Approximate values: calculated results with some random noise added.

For the complex binding energy (neutral pair from neutral constituents, > 0 is attractive) for Mg on Hf's site next to a vacancy of O in HfO2 (Pca21) (remark: the host may rearrange around Mg_Hf(0)), the approximate HSE06 value is about 6.2 eV.
The approximate HSE06 data give the complex binding energy (neutral pair from neutral constituents, > 0 is attractive) for Mg on In's site next to N on P's site in zinc-blende InP (F-43m) as 0.31 eV.
Approximate HSE06 predicts the complex binding energy (neutral pair from neutral constituents, > 0 is attractive) for O-site F paired with Zn-site Na (F$_\text{O}$–Na$_\text{Zn}$) in ZnO (remark: a level of Na_Zn may be missing) to be 3.58 eV.
Going by approximate HSE06, the complex binding energy (neutral pair from neutral constituents, > 0 is attractive) for Ga-site Mg paired with interstitial Ga (Mg$_\text{Ga}$–Ga$_\text{i}$) in GaN (remark: Mg_Ga–Ga_i(+2) has rearranged away from the named sites) should be 4.2 eV.
The approximate HSE06 result for the complex binding energy (neutral pair from neutral constituents, > 0 is attractive) of As-site O paired with Ga-site Si (O$_\text{As}$–Si$_\text{Ga}$) in GaAs is about 1.33 eV.
Approximate HSE06 puts the complex binding energy (neutral pair from neutral constituents, > 0 is attractive) for C-site O paired with C-site S (O$_\text{C}$–S$_\text{C}$) in 4H-SiC at 0.59 eV.
The table lists the approximate HSE06 complex binding energy (neutral pair from neutral constituents, > 0 is attractive) for Hf-site Mg paired with Hf-site Ta (Mg$_\text{Hf}$–Ta$_\text{Hf}$) in monoclinic HfO$_2$ (P2$_1$/c, No. 14) as about 3.2 eV.
[approximate HSE06] The complex binding energy (neutral pair from neutral constituents, > 0 is attractive) for Al-site Zn paired with an O vacancy (Zn$_\text{Al}$–V$_\text{O}$) in alpha-Al$_2$O$_3$ is 4.05 eV.
Checked the approximate HSE06 complex binding energy (neutral pair from neutral constituents, > 0 is attractive) for Ga-site In paired with Ga-site Si (In$_\text{Ga}$–Si$_\text{Ga}$) in GaAs and got -0.01 eV.
The complex binding energy (neutral pair from neutral constituents, > 0 is attractive) obtained with approximate HSE06 for In-site Hf paired with an O vacancy (Hf$_\text{In}$–V$_\text{O}$) in cubic In$_2$O$_3$ is -0.38 eV.
System: P on Te's site next to P on Te's site in ZnTe (F-43m); functional: approximate HSE06; complex binding energy (neutral pair from neutral constituents, > 0 is attractive): -0.31 eV.
According to approximate HSE06, the complex binding energy (neutral pair from neutral constituents, > 0 is attractive) for Be on B's site next to a vacancy of B in cubic BAs (F-43m) equals 1.0 eV.
For a system consisting of a calcium–fluorine divacancy (V$_\text{Ca}$–V$_\text{F}$) in fluorite CaF$_2$ (remark: the host may rearrange around v_Ca(0)), the approximate HSE06 complex binding energy (neutral pair from neutral constituents, > 0 is attractive) is 6.89 eV.
The entry for As on Si's site next to S on Si's site in diamond cubic Si (Fd-3m) records the approximate HSE06 complex binding energy (neutral pair from neutral constituents, > 0 is attractive) as about 1.47 eV.
For reference, the approximate HSE06 complex binding energy (neutral pair from neutral constituents, > 0 is attractive) for Zn-site In paired with Zn-site In (In$_\text{Zn}$–In$_\text{Zn}$) in ZnO is -1.00 eV.
